Estimates, from a fitted model

For each compound: ML-estimated polycrystalline bulk modulus [GPa]; ML-estimated enthalpy of formation from the elements [eV/atom]
KErTlCr5S10 = 74 -1.12
HfZrAlC = 140 -0.79
KPdF3 = 67 -2.20
ZrNiMo = 180 -0.26
DyRhAs (space group Pnma, orthorhombic) = 123 -1.19
YFe4As12 = 123 -0.37
Na2K3S17 = 15.3 -0.55
IrAl6 = 119 -0.44
EuTaO4 (europium tantalate) = 170 -3.44
Ca6Ag6P2Pb3O20 = 95 -1.92
Er2BaGa2O7 = 140 -3.16
CsEuNi4As4 = 46.1 -0.60
Sr2Sb0.2O0.8 = 32.5 -1.78
Ti5N2 = 182 -1.19
AgV = 130 0.17
Sn0.75Co0.25O2 = 201 -1.75
ZnAsS = 46.1 -0.55
BaKF3 = 40.1 -3.67
K2O3Pt = 68 -1.26
Zn0.39Co0.61O = 170 -1.45
YFe0.37Cr0.63O3 = 186 -3.06
B0.2Al0.6Co6.32W0.88 (space group Pm-3m, cubic) = 218 -0.09
Tm3Ru = 67 -0.39
AgCe2(PO4)3 = 85 -2.83
SrScSbO (space group P63mc, hexagonal) = 65 -2.24
Te2Pd0.9Au0.1 = 63 -0.29
Gd2BaAl2O7 = 155 -3.62
Ga2Cd5S8 = 52 -0.81
LaS1.87Pd0.13 = 72 -2.18
BaNaF3 = 55 -3.71
YbP4 (space group P4/mbm, tetragonal) = 66 -0.67
Li0.9S0.1 = 17.6 -0.42